Estimated by a model fitted to DFT

Compound; Functional; Remark; Work of separation [J m⁻²]
Pnma IrGe(011) on Pm-3m TiIr3(100); ML-r2SCAN+rVV10; -; 3.97
Pm-3m ThRh3(111)/I41/amd tin(100); ML-r2SCAN+rVV10; -; 3
P4/mmm NbIr(101)/Pm-3m ScRh3(111); ML-r2SCAN+rVV10; -; 4.96
Cmcm YGe(111) on Pnnm CrB4(001); ML-r2SCAN+rVV10; -; 2.75
zirconium disilicide (001) covered by cobalt aluminide (110); ML-r2SCAN+rVV10; this method has passed no lab check, and failed one on pairs that react; 3.05
I4/mmm Mn2Au(110)/Pm-3m Ca3SnO(110); ML-r2SCAN+rVV10; this method failed a lab check: work of separation; 1.04
P-31m ditantalum nitride (11-2-1)/Pm-3m VTc(110); ML-r2SCAN+rVV10; -; 4.69
P4/mmm Ba2Nb5O9(001)/Fm-3m strontium sulfide (100); ML-r2SCAN+rVV10; this method failed a lab check: work of separation; 1.81
Pm-3m TiIr3(110)/P63/mmc Nb4AlC3(0001); ML-r2SCAN+rVV10; -; 5.85
molybdenum monocarbide (10−11) covered by ruthenium aluminide (110); ML-r2SCAN+rVV10; this method has passed no lab check, and failed one on pairs that react; 3.95
I41md niobium arsenide (001)/P4/mbm Mo3B2(201); ML-r2SCAN+rVV10; -; 4.71
P4/mbm Mo3B2(100)/P4/mmm NbIr(110); ML-r2SCAN+rVV10; -; 5.33